Estimates, from a fitted model

# ML-estimated volume per atom [Å³]; ML-estimated enthalpy of formation from the elements [eV/atom]; ML-estimated bulk modulus [GPa]; ML-estimated Young's modulus [gigapascals]; ML-estimated melting temperature [K]
NaAgSe: 21.8 -0.68 41 44.6 1153
Sr3Au5: 25.3 -0.68 58 56 1309
NdH₂Br₀.₉Cl₀.₁O₂: 13.64 -2.25 55 69 994
AuSe$_{3}$O$_{9}$F$_{3}$ [P2$_{1}$/c]: 15.07 -0.82 17 24.5 431
Mn$_{2}$Te$_{2}$Se$_{2}$S$_{11}$: 23.8 -0.24 21 31.1 646
Si$_{2}$Au$_{5}$: 16.58 -0.04 130 70 927
Na$_{14}$MgGe$_{16}$: 25.8 -0.20 25 29.6 756
TbOs$_{2}$Sn$_{2}$: 20.3 -0.29 140 138 2000
Na$_{14}$Cr$_{3}$C$_{6}$N$_{2}$O$_{10}$: 14.27 -1.27 47 60 1064
MoSbSF$_{9}$: 16.47 -2.17 12 17.9 386
H$_{2}$AuIN$_{2}$C$_{3}$F$_{2}$: 16.17 -0.26 9 11.6 446
Zr$_{3}$InAl: 21.5 -0.46 100 148 1799
Ce$_{3}$N$_{4}$ [R-3m]: 15.64 -1.65 130 164 2035
RbNa$_{3}$MnPO$_{7}$: 13.63 -2.23 52 67 1115
RbMgAuN$_{2}$ [Cmme]: 19.39 -0.27 38 53 1023
CaZr(BO$_{3}$)$_{2}$: 11.18 -3.24 120 160 1869